Estimates, from a fitted model

For each compound: ML-estimated band gap [eV]; ML-estimated enthalpy of formation from the elements [eV atom⁻¹]
KP3Ir2Se2O16: 2.57 -1.63
MoSiSe₄: 1.17 -0.60
RbNd₀.₂₅Er₀.₇₅SiO₄: 6.38 -3.30
RbBiS₁.₉₂Se₀.₀₈: 1.21 -0.80
Hg₀.₀₁Cd₀.₉₉Te: 1.40 -0.50
R-3m Eu2P0.8As0.2Br: 1.13 -1.86
Eu₂ZnSi₂S₆O: 2.60 -1.74
Cd0.1In0.98Te0.02As0.9: 0.48 -0.26
Al₀.₇₅In₀.₂₅N: 3.98 -1.22
Na3.7NiSeO4.8S1.2: 2.48 -1.64
ZnO₃: 3.70 -0.66
Cs₂NaInAs₂: 0.95 -0.60
K₃CdGe₅BO₁₄: 4.49 -2.07
Lu₀.₅₁Tm₀.₄₉VO₄: 3.64 -3.15
Ba₁.₉₉Ti₀.₀₁NiWO₆: 3.20 -2.63
KTe₂Sb: 0.50 -0.56
AuCdKS₂: 2.73 -0.78
Cu₂.₀₃Zn₁.₀₄Ge₀.₃₉₆Ti₀.₂₆₄Si₀.₃₁Se₄: 1.48 -0.53
K3Ga7Te2Si7Se24: 2.49 -0.77
Ho3Sc3MoCl2O10: 2.86 -3.44
Al2TeO2: 3.31 -2.46
Zn0.9Cd0.1WO4: 3.72 -2.10
CsCuPSe₃: 1.89 -0.63
BN₀.₈₅Sb₀.₁₅: 2.89 -0.99
C2/c Cs₂Ag₂GeS₄: 2.98 -0.83
GeNiS: 0.47 -0.46
Nb1.4Ta0.6Sn2O7: 2.48 -2.38
Mo0.99Ta0.01Se2: 1.43 -0.80
Li₃Na(MoO₄)₂: 4.45 -2.24
Se₀.₉₅S₀.₀₅O₂: 4.28 -0.84
La₅TaSeO₁₃: 4.12 -3.26
Ba₂Ga₂B₄O₁₁: 4.53 -2.80